Rough figures, taken from calculations and perturbed at random

Compound & Space group & System & Theory & Remark & Result \\
\hline
AlN & - & hafnium-on-aluminum substitution paired with a calcium-on-aluminum substitution & approximate HSE06 & - & binding energy (positive if they attract) (Ca_Al(0) + Hf_Al(+1) → Ca_Al–Hf_Al(+1)) 0 eV \\
molybdenite (MoS$_2$) & P6$_3$/mmc, No. 194 & titanium-on-molybdenum substitution paired with a phosphorus-on-sulfur substitution & approximate HSE06 & at or just beyond a band edge in HSE06 & transition level above valence band (0/-1) -0.08 eV \\
diamond cubic Si & Fd-3m & S on Si's site next to a vacancy of Si & approximate HSE06 & the host may rearrange around v_Si(-2) & binding energy (positive if they attract) (Fermi level at the conduction band's bottom) 2.21 eV \\
ZnO & - & zinc divacancy & approximate HSE06 & v_Zn–v_Zn(-4) may not be converged & binding energy (positive if they attract) (v_Zn(-2) + v_Zn(-2) → v_Zn–v_Zn(-4)) -1.22 eV \\
InP & - & phosphorus-on-indium antisite defect paired with a carbon-on-phosphorus substitution & approximate HSE06 & - & binding energy (positive if they attract) (C_P(-1) + P_In(0) → C_P–P_In(-1)) 0.11 eV \\
monoclinic ZrO2 & P21/c & Al on Zr's site next to N on O's site & approximate HSE06 & - & binding energy (positive if they attract) (Al_Zr(-1) + N_O(-1) → Al_Zr–N_O(-2)) -0.23 eV \\
YOF & R-3m, No. 166 & phosphorus hopping between interstitial positions, rhombohedral, charge state -1 & approximate HSE06 & - & migration barrier (in all three dimensions) 1.04 eV \\
h-BN & P63/mmc & Si on B's site next to a vacancy of N & approximate HSE06 & Si_B–v_N(0) has rearranged away from the named sites & binding energy (positive if they attract) (between neutral defects) 4.2 eV \\
4H-SiC & P6$_3$mc, No. 186 & titanium-on-silicon substitution paired with a sulfur-on-carbon substitution & approximate HSE06 & - & binding energy (positive if they attract) (S_C(+1) + Ti_Si(0) → S_C–Ti_Si(+1)) 1.36 eV \\
monoclinic HfO$_2$ & P2$_1$/c, No. 14 & tungsten-on-hafnium substitution paired with a lutetium-on-hafnium substitution & approximate HSE06 & - & binding energy (positive if they attract) (Lu_Hf(-1) + W_Hf(0) → Lu_Hf–W_Hf(-1)) 0.1 eV \\
ZnGaInO$_4$ & P2/m, No. 10 & oxygen interstitial paired with a silicon-on-gallium substitution, an ordered alloy & approximate HSE06 & - & binding energy (positive if they attract) (Si_Ga(+1) + O_i(+1) → Si_Ga–O_i(+2)) -0.3 eV \\
ZrN & Fm-3m, No. 225 & fluorine hopping between interstitial positions, rock-salt & approximate r2SCAN & - & migration barrier (in all three dimensions) 2.2 eV \\
α-quartz SiO$_2$ & P3$_2$21, No. 154 & magnesium-on-silicon substitution paired with a germanium-on-silicon substitution & approximate HSE06 & - & transition level above valence band (0/-1) 2.47 eV \\
GaAs & - & zinc-on-gallium substitution paired with a beryllium-on-gallium substitution & approximate HSE06 & - & binding energy (positive if they attract) (Be_Ga(-1) + Zn_Ga(-1) → Be_Ga–Zn_Ga(-2)) -0.98 eV \\
cubic diamond (C) & - & magnesium-vacancy complex & approximate HSE06 & - & binding energy (positive if they attract) (Mg_C(-1) + v_C(0) → Mg_C–v_C(-1)) 8.62 eV \\
zircon-type ZrSiO$_4$ & - & lanthanum-on-zirconium substitution paired with an aluminum-on-silicon substitution & approximate HSE06 & Al_Si–La_Zr(+2) can rearrange into a lower defect; the host may rearrange around Al_Si–La_Zr(+2) & binding energy (positive if they attract) (Al_Si(+1) + La_Zr(+1) → Al_Si–La_Zr(+2)) 0.46 eV \\
Mo & Im-3m & O migration by the interstitial mechanism, bcc & approximate r2SCAN & - & migration barrier (in all three dimensions) 0.22 eV \\
GaP & F-43m & In migration by the interstitial mechanism, zinc-blende, charge +1 & approximate r2SCAN & - & migration barrier (in all three dimensions) 1.39 eV \\
bixbyite In2O3 & Ia-3 & Al on In's site next to Mo on In's site & approximate HSE06 & - & transition level below conduction band (+2/+1) -0.13 eV \\
2H-WS$_2$ & - & nitrogen-on-sulfur substitution paired with a nitrogen-on-sulfur substitution & approximate HSE06 & N_S–N_S(-2) has its parts in two layers & binding energy (positive if they attract) (N_S(-1) + N_S(-1) → N_S–N_S(-2)) 0.1 eV \\
alpha-Al$_2$O$_3$ & - & lanthanum-on-aluminum substitution paired with a carbon-on-oxygen substitution & approximate HSE06 & C_O–La_Al(+4) may not be converged; the host may rearrange around C_O–La_Al(+2); the host may rearrange around C_O–La_Al(+4) & transition level below conduction band (+4/+2) 6.81 eV \\
GaN & - & magnesium-on-gallium substitution paired with a beryllium-on-gallium substitution & approximate HSE06 & - & binding energy (positive if they attract) (between neutral defects) -0.12 eV \\
BAs & F-43m, No. 216 & lithium hopping between interstitial positions, zinc-blende, charge state +1 & approximate r2SCAN & - & migration barrier (in all three dimensions) 1.67 eV \\
rutile SnO2 & P42/mnm & Ga on Sn's site next to Ga on Sn's site & approximate HSE06 & - & binding energy (positive if they attract) (Ga_Sn(0) + Ga_Sn(0) → Ga_Sn–Ga_Sn(0)) 0.83 eV \\
LaAlO3 & R-3c & Hf migration by the interstitial mechanism, rhombohedral, charge +4 & approximate r2SCAN & In r2SCAN a form with the displaced host atom further from the guest, or the host further rearranged, lies up to 0.5 eV below the lowest compact form & migration barrier (in all three dimensions) 3.18 eV \\
cubic Y$_2$O$_3$ & - & silicon-on-yttrium substitution paired with a hafnium-on-yttrium substitution & approximate HSE06 & - & binding energy (positive if they attract) (Hf_Y(+1) + Si_Y(+1) → Hf_Y–Si_Y(+2)) 0.24 eV \\
CdTe & - & tellurium divacancy & approximate HSE06 & - & binding energy (positive if they attract) (v_Te(0) + v_Te(+2) → v_Te–v_Te(+2)) 0.66 eV \\
MgO & Fm-3m & Ca migration by the vacancy mechanism, rock-salt, on Mg's site, paired with a vacancy of Mg, charge -2 & approximate r2SCAN & - & migration barrier (in all three dimensions) 2.28 eV \\
CaF2 & Fm-3m & La on Ca's site next to interstitial H & approximate HSE06 & - & binding energy (positive if they attract) (La_Ca(+1) + H_i(-1) → La_Ca–H_i(0)) 1.07 eV \\
diamond-cubic Ge & Fd-3m & Si on Ge's site next to interstitial H & approximate HSE06 & - & binding energy (positive if they attract) (Si_Ge(0) + H_i(+1) → Si_Ge–H_i(+1)) 0.11 eV \\
zinc-blende Si$_{0.5}$Ge$_{0.5}$ & - & tin-on-germanium substitution paired with a tin-on-germanium substitution, an ordered alloy & approximate HSE06 & Sn_Ge–Sn_Ge(0) can rearrange into a lower defect; Sn_Ge(0) can rearrange into a lower defect & binding energy (positive if they attract) (Sn_Ge(0) + Sn_Ge(0) → Sn_Ge–Sn_Ge(0)) -0.38 eV \\
AlAs & - & chlorine hopping between interstitial positions, charge state +1 & approximate r2SCAN & - & migration barrier (in all three dimensions) 1.04 eV \\